# ML estimates for known or invented materials (not first-principles results)

Calculations on monolayer PdSe2 on ZrSiTe with ML-r2SCAN+rVV10 yield an unrelaxed W_sep of 0.29 J m⁻².
With ML-r2SCAN+rVV10, we obtain for monolayer BiOCl on ZrSiSe an unrelaxed W_sep of 0.22 J m⁻².
Calculations on monolayer SnSe2 on HfN(100) with ML-r2SCAN+rVV10 yield an unrelaxed W_sep of 2.98 J m⁻².
Calculations on 1L-BiOBr in contact with AuIn2 (111) with ML-r2SCAN+rVV10 yield an unrelaxed W_sep of 0.28 J m⁻².
Calculations on 1L-InSe in contact with Cd (10-10) with ML-r2SCAN+rVV10 yield an unrelaxed W_sep of 0.34 J m⁻².
With ML-r2SCAN+rVV10, we obtain for 1L-MoTe2 in contact with Tl (0001) an unrelaxed W_sep of 0.48 J m⁻².
With ML-r2SCAN+rVV10, we obtain for 1L-PtS2 in contact with Ca2N an unrelaxed W_sep of 2.19 J m⁻².
Calculations on 1L-Sb2Te3 in contact with VSe2 with ML-r2SCAN+rVV10 yield an unrelaxed W_sep of 0.29 J m⁻².
With ML-r2SCAN+rVV10, we obtain for 1L-Bi2Te3 in contact with 1T-TaS2 an unrelaxed W_sep of 0.28 J m⁻².
Calculations on 1L-ZrSe3 in contact with Sn (101) with ML-r2SCAN+rVV10 yield an unrelaxed W_sep of 0.73 J m⁻².
Calculations on monolayer BiOBr on NiSi2(110) with ML-r2SCAN+rVV10 yield an unrelaxed W_sep of 0.29 J m⁻².
Calculations on 1L-Bi2Se3 in contact with Au (111) with ML-r2SCAN+rVV10 yield an unrelaxed W_sep of 0.64 J m⁻².
With ML-r2SCAN+rVV10, we obtain for 1L-α-In2Se3 (octahedral In down) in contact with Ca2N an unrelaxed W_sep of 2.81 J m⁻².
Calculations on 1L-ZrNCl in contact with Re (0001) with ML-r2SCAN+rVV10 yield an unrelaxed W_sep of 0.45 J m⁻².
With ML-r2SCAN+rVV10, we obtain for 1L-ZrS3 in contact with Pd (110) an unrelaxed W_sep of 2.25 J m⁻².
With ML-r2SCAN+rVV10, we obtain for monolayer Sb2Te3 on ZrSiS an unrelaxed W_sep of 0.33 J m⁻².
Calculations on 1L-ZrNCl in contact with Pt (110) with ML-r2SCAN+rVV10 yield an unrelaxed W_sep of 0.55 J m⁻².
Calculations on monolayer InSe on TaC(100) with ML-r2SCAN+rVV10 yield an unrelaxed W_sep of 0.57 J m⁻².
With ML-r2SCAN+rVV10, we obtain for 1L-TiS3 in contact with Ti3C2Cl2 an unrelaxed W_sep of 0.28 J m⁻².
Calculations on 1L-WSSe (S side down) in contact with HfSiS with ML-r2SCAN+rVV10 yield an unrelaxed W_sep of 0.29 J m⁻².
With ML-r2SCAN+rVV10, we obtain for 1L-WSe2 in contact with Sb (01-12) an unrelaxed W_sep of 0.35 J m⁻².
With ML-r2SCAN+rVV10, we obtain for 1L-Sb2Te3 in contact with Ti (10-10) an unrelaxed W_sep of 4.86 J m⁻².
With ML-r2SCAN+rVV10, we obtain for 1L-HfS2 in contact with Pt3Sn (111) an unrelaxed W_sep of 0.82 J m⁻².
With ML-r2SCAN+rVV10, we obtain for 1L-MoTe2 in contact with Pb (110) an unrelaxed W_sep of 0.43 J m⁻².
Calculations on 1L-ZrSe2 in contact with Ag (100) with ML-r2SCAN+rVV10 yield an unrelaxed W_sep of 0.85 J m⁻².
With ML-r2SCAN+rVV10, we obtain for monolayer BiOCl on PdTe2 an unrelaxed W_sep of 0.22 J m⁻².
With ML-r2SCAN+rVV10, we obtain for 1L-SnS2 in contact with CuZn (110) an unrelaxed W_sep of 4.73 J m⁻².
With ML-r2SCAN+rVV10, we obtain for monolayer PbI2 on HfN(100) an unrelaxed W_sep of 1.74 J m⁻².
Calculations on 1L-GaSe in contact with PtTe with ML-r2SCAN+rVV10 yield an unrelaxed W_sep of 0.28 J m⁻².
With ML-r2SCAN+rVV10, we obtain for 1L-HfS2 in contact with CoSi2 (111) an unrelaxed W_sep of 0.40 J m⁻².
Calculations on monolayer MoS2 on Pd(100) with ML-r2SCAN+rVV10 yield an unrelaxed W_sep of 1.66 J m⁻².
Calculations on 1L-GeSe in contact with Co (0001) with ML-r2SCAN+rVV10 yield an unrelaxed W_sep of 2.50 J m⁻².